Formula; Symmetry; Theory; Elastic anisotropy index Aᵁ
triclinic CuAg2YF8; P-1; ML-r2SCAN; 2.0
hexagonal Ni9Fe6Sr2Ba3Ge10; P63/mmc; ML-r2SCAN; 0.5
orthorhombic AgNb3; Cmmm; ML-r2SCAN; 0.6
tetragonal MnNaOSe; P4/nmm; ML-r2SCAN; 2.1
orthorhombic Sr3O2Br2; Pnma; ML-r2SCAN+rVV10; 0.9
rhombohedral N3Te8; R-3; ML-r2SCAN; 4
orthorhombic Ga2AlAgBa; Imm2; ML-r2SCAN; 0.5
monoclinic In3Ni2La2; C2/m; ML-r2SCAN; 1.5
trigonal In2MnZrSr6Se12; P31m; ML-r2SCAN+rVV10; 0.25
hexagonal GaAlHo; P-62m; ML-r2SCAN; 0.3
Li12Ca2ZnAu2; P63/mmc; ML-r2SCAN; 0.8
hexagonal GaBa2; P-62m; ML-r2SCAN; 0.8
Ta2Co2B2GaAl; C2; ML-r2SCAN; 0.3
rhombohedral CaLa2Al4SbPd; R3m; ML-r2SCAN; 0.3
cubic Ti3SiN4; Pm-3m; ML-r2SCAN; 0.7
tetragonal Y7Mg3In3GeRu; P4/nmm; ML-r2SCAN; 1.0